Machine-learning estimates, not calculations

At the ML-predicted r2SCAN+rVV10 level, cubic La(100)/MnIr(112) shows a separation work of 3.25 J/m2. According to ML-predicted r2SCAN+rVV10, the Rh(111)/NaCl(001) interface (remark: this method failed a lab check: a work of adhesion's change between two substrates) has an ideal work of separation (W_sep) of 0.51 J/m2. According to ML-predicted r2SCAN+rVV10, TiN(001) on B-ended ScB2(11−21) (aluminium diboride structure) (remark: this method has passed no lab check, and failed one on pairs that react) has an ideal work of separation (W_sep) of 2.02 J/m2. According to ML-predicted r2SCAN+rVV10, NiMnSb(111)/hexagonal NbN(10-10) has a separation work of 2.73 J/m2. At the ML-predicted r2SCAN+rVV10 level, the Ga(010)/GaN(10−10) interface (remark: this method failed its lab check) shows an ideal work of separation (W_sep) of 1.97 J/m2. At the ML-predicted r2SCAN+rVV10 level, P63/mmc Tb(0001) on I4/mcm Co2B(110) shows a separation work of 4.38 J/m2. At the ML-predicted r2SCAN+rVV10 level, YH2(110)/Ti5Al2C3(0001) shows a separation work of 1.9 J/m2. At the ML-predicted r2SCAN+rVV10 level, Sn(110)/CaCrO4(110) (remark: this method failed a lab check: work of separation) shows a separation work of 0.45 J/m2. At the ML-predicted r2SCAN+rVV10 level, Fm-3m PtSn2(111) on Fd-3m LaNi2(111) shows a separation work of 1.94 J/m2. At the ML-predicted r2SCAN+rVV10 level, Ge(100)/In4Se3(010) shows a separation work of 0.81 J/m2. At the ML-predicted r2SCAN+rVV10 level, rhombohedral CuAlO2(01-12)/SrHfO3(101) shows a separation work of 1.83 J/m2. According to ML-predicted r2SCAN+rVV10, the La(111)/Ni2Si(210) interface (remark: this method has passed no lab check, and failed one on pairs that react) has an ideal work of separation (W_sep) of 3 J/m2. According to ML-predicted r2SCAN+rVV10, HoTl(100)/LaN(100) (remark: this method failed a lab check: work of separation) has a separation work of 2.25 J/m2. At the ML-predicted r2SCAN+rVV10 level, Fm-3m Al(100) on Pna21 BeSiN2(100) (remark: this method failed a lab check: work of separation) shows a separation work of 2.08 J/m2. At the ML-predicted r2SCAN+rVV10 level, YB12(110)/NiSi2(110) shows a separation work of 3.33 J/m2. At the ML-predicted r2SCAN+rVV10 level, TiIr3(100)/Mo2B(001) shows a separation work of 6.72 J/m2.